Output of a DFT surrogate (not first-principles results).

Crystal & Functional & Unrelaxed W_sep [J/m2] \\
\hline
α-In2Se3 monolayer (tetrahedral In down) in contact with Pb(111) & ML-r²SCAN+rVV10 & 0.3 \\
WSSe monolayer (Se side down) in contact with NiSi2(110) & ML-r²SCAN+rVV10 & 0.4 \\